Estimated by a model fitted to DFT

Formula  Method  Remark  Work of separation [J m-2]
tetragonal TiGa$_{3}$(101) grown on orthorhombic NiGe(001)  ML-estimated r2SCAN+rVV10  -  2.76
pyrite-type CuS$_{2}$(100) grown on hexagonal AuSn(10-10)  ML-estimated r2SCAN+rVV10  -  0.78
P-31m Ta2N(10-10) on P21/c MoO2(010)  ML-estimated r2SCAN+rVV10  -  3.01
bcc Li(100) grown on tetragonal Ir$_{3}$Si(110)  ML-estimated r2SCAN+rVV10  -  3.55
P63/mmc Ti2GaN(0001) on Im-3m W(100)  ML-estimated r2SCAN+rVV10  -  5.02
cubic LuPd(100) grown on rhombohedral NaBiO$_{3}$(0001)  ML-estimated r2SCAN+rVV10  this method failed a lab check: work of separation  7.47
hexagonal Zr(0001) grown on cubic ScAl$_{3}$(111)  ML-estimated r2SCAN+rVV10  -  3.15
Au(111) deposited on ZrC(110) (rock salt structure)  ML-estimated r2SCAN+rVV10  this method has passed no lab check, and failed one on pairs that react  2.97
monoclinic MoO$_{2}$(100) grown on CdSb-type ZnAs(001)  ML-estimated r2SCAN+rVV10  this method failed a lab check: work of separation  0.71
Pbam Y4C5(010) on P-3m1 Sc2C(0001)  ML-estimated r2SCAN+rVV10  -  3.02
Fd-3m YPt2(110) on P42/mnm MoO2(101)  ML-estimated r2SCAN+rVV10  -  2.49
Re(0001) on Si2N2O(110) (sinoite structure)  ML-estimated r2SCAN+rVV10  this method failed its lab check  2.28
orthorhombic SiS$_{2}$(010) grown on tetragonal Ca$_{2}$ZnN$_{2}$(001)  ML-estimated r2SCAN+rVV10  -  0.29
orthorhombic ScGe(010) grown on hexagonal AuSn(10-10)  ML-estimated r2SCAN+rVV10  -  1.49
antifluorite Ir$_{2}$P(110) grown on orthorhombic La$_{3}$TaO$_{7}$(001)  ML-estimated r2SCAN+rVV10  this method failed a lab check: work of separation  1.73
orthorhombic ZrGe$_{2}$(010) grown on rhombohedral MoB$_{2}$(10-14)  ML-estimated r2SCAN+rVV10  -  2.9
Pm-3m SmRh(110) on I-42d ZnSnP2(110)  ML-estimated r2SCAN+rVV10  this method failed a lab check: work of separation  2.17
tetragonal CoPt(001) grown on tetragonal ZnSiAs$_{2}$(110)  ML-estimated r2SCAN+rVV10  this method failed a lab check: work of separation  3.22
I41md NbAs(103) on I41/amd Sn(110)  ML-estimated r2SCAN+rVV10  -  1.48
tetragonal Bi$_{2}$O$_{2}$Se(103) grown on rhombohedral B$_{6}$As(10-11)  ML-estimated r2SCAN+rVV10  -  1.8
cubic HfN(100) grown on γ-AgI(100)  ML-estimated r2SCAN+rVV10  this method failed a lab check: work of separation  0.92
P-3m1 Sc2C(0001) on Pnma SrZnO2(100)  ML-estimated r2SCAN+rVV10  this method failed a lab check: work of separation  2.35
RuAl(110) deposited on WSi-terminated W$_{5}$Si$_{3}$(110) (W5Si3 structure)  ML-estimated r2SCAN+rVV10  this method has passed no lab check, and failed one on pairs that react  4.78
tetragonal TiSb$_{2}$(112) grown on C15 YRh$_{2}$(111)  ML-estimated r2SCAN+rVV10  -  3.38